1. Ga2Zr5N3 (R-3m): ML-DFT (PBEsol) density 7.13 g/cm³
2. ordered SrMg2Ga1.5Al0.5 (P-4m2): ML-r2SCAN meta-GGA plasmonic quality −ε1/ε2 at 633 nm 0.22
3. Pr3ZnNi (P21/m): ML-r2SCAN meta-GGA density 6.85 g/cm³
4. SrRh4AlSn2 (R-3m): ML-r2SCAN meta-GGA interband ε2 (5 eV) 5.62